| Compound | Space group | Method | Birefringence |
|---|---|---|---|
| LiCoN3 | C2/m | ML-HSE06 hybrid DFT | 1.32 |
| HgSc2S4O12 | P-1, triclinic | ML-HSE06 hybrid DFT | 0.14 |
| lithium rhenium oxide (Li6ReO6) | P-1, triclinic | ML-HSE06 hybrid DFT | 0.16 |
| NaCoF4 | P21/c | ML-r2SCAN+U and HSE06 | 0.05 |
| NbSbAsCO6 | P-1, triclinic | ML-r2SCAN meta-GGA | 0.28 |
| K2SnF6·H2O | Fddd, orthorhombic | ML-PBEsol, of the electrons alone, at long wavelengths | 0.01 |
| potassium dichromate | Pc, monoclinic | ML-HSE06 hybrid DFT | 0.10 |
| C8H12I2Se | C2/c | ML-HSE06 hybrid DFT | 0.41 |